Estimated by a model fitted to DFT

| Crystal | Symmetry | Case | Method | Result |
|---|---|---|---|---|
| Si | Fd-3m | C migration by the interstitial mechanism, diamond-cubic, charge -2 | estimated r2SCAN | migration barrier 0.62 eV |
| rock-salt MgO | - | Cu_i^-1 | ML-predicted HSE06 | migration barrier 0.66 eV |
| Al2O3 | - | W interstitial, q = +1, corundum | ML-r2SCAN | activation energy for migration 2.83 eV |
| ZrO2 | - | Zn_Zr with a neighbouring V_Zr in charge state -6, tetragonal | ML-predicted r2SCAN | rate-limiting migration barrier 2.45 eV |